Estimated by a model fitted to DFT

Formula; Method; Remark; Interfacial work of separation [J m⁻²]
Cu2CdGeS4(010) covered by CoSi2(111); estimated r²SCAN+rVV10; this method failed a lab check: work of separation; 1.05
Li3P(0001) covered by Ti(0001); estimated r²SCAN+rVV10; this method failed a lab check: work of separation; 1.57
NbRuSb(110) covered by Nb5Si3(110); estimated r²SCAN+rVV10; this method failed a lab check: work of separation; 3.32
Cu3NbS4(100) covered by Fe(100); estimated r²SCAN+rVV10; this method failed a lab check: work of separation; 1.88